compound & space group & case & method & remark & result \\
\hline
Li$_2$Ba$_6$Cr$_2$ON$_8$ & P$\bar{1}$ & - & ML-DFT (r2SCAN) & without LO-TO splitting & maximum zone-center phonon frequency (no LO-TO splitting) 856 cm^-1 \\
ordered In$_{0.875}$Ga$_{0.125}$P & F$\bar{4}$3m & Si$_\text{Ga}$, defect formation energy minimized over growth conditions & ML-r2SCAN+rVV10 with HSE06 band edges & further charges may be stable & defect formation energy with E$_F$ halfway between the VBM and CBM 0.07 eV \\
1L MoSSe (Se side down) on a Ti$_3$C$_2$Cl$_2$ electrode & - & - & ML-r2SCAN+rVV10 & - & ideal work of separation (unrelaxed) 0.29 J m-2 \\
TlTeO$_2$Cl & P2$_1$/m & - & ML-DFT (r2SCAN) & without LO-TO splitting & maximum zone-center phonon frequency (no LO-TO splitting) 688 cm^-1 \\
PrTeI & Pmmn & H$_\text{i}$ & an ML model of the study of a defect (r2SCAN+rVV10, against HSE06's band edges) & further charges may be stable & ΔE$_f$ of the defect at midgap under optimal growth conditions for its formation 1.68 eV \\
LaIr6Sn4 & P-6m2 & (0001) surface & ML-BEEF-vdW, on RPBE's structures & - & BEEF-vdW hydrogen adsorption energy E$_{ads}$ -0.80 eV \\
MgGa$_2$SnO$_6$ & P$\bar{1}$ & - & ML-DFT (r2SCAN) & - & rigidity modulus 67 GPa \\
Ta3Se4 & Pbcm & - & ML-DFT-LDA & - & formation energy per atom -0.78 eV per atom \\
non-crystalline Ga$_{0.19}$Ge$_{0.14}$As$_{0.27}$S$_{0.4}$ & - & - & an ML model of a learned potential & - & mass density (ρ) 3.78 g/cm^3 \\
non-crystalline SiAlTiO$_x$N$_y$ (Si:Al:Ti = 79:12:9, O:N = 77:23) & - & - & ML-DFT (r2SCAN) & a learned potential made the glass & energy of formation -2.44 eV per atom \\
CaPd$_4$As$_2$ & P4$_2$/mnm & (211) surface plane & ML-RPBE & - & energy of hydrogen adsorption with the revised Perdew–Burke–Ernzerhof (RPBE) functional -0.23 eV \\
UNb$_3$PtO$_{11}$ & P1 & - & ML-DFT (r2SCAN) & - & CBM effective mass 4.3 m_0 \\
SrY$_2$NiO$_5$ & Immm & - & ML-hybrid DFT (HSE06) & - & estimated bandgap energy 3.55 eV \\
non-crystalline Si$_{0.09}$Se$_{0.4}$S$_{0.51}$ & - & - & ML-r2SCAN+D3 & a learned potential made the glass & estimated band gap (tail states excluded) 2.06 eV \\
TbPr$_{16}$Se$_{15}$Br$_{17}$O$_3$ & P$\bar{4}$m2 & - & ML-r2SCAN+rVV10 & - & rigidity modulus 26.6 GPa \\
Co(0001) on top of KBr(110) & - & - & ML-r2SCAN+rVV10 & this method failed a lab check & work of separation 0.52 J m-2 \\